Estimates for ideal, clean interfaces

estimated r²SCAN+rVV10 gives I41/a SrWO4(101) on P-3m1 La2O3(0001) a W_sep of 0.8 J/m2.